Estimates for ideal, clean interfaces

- hexagonal Hf5Ge3 (10-10)/orthorhombic SrNbO3 (100): ML-r2SCAN+rVV10 W_sep 2.8 J m-2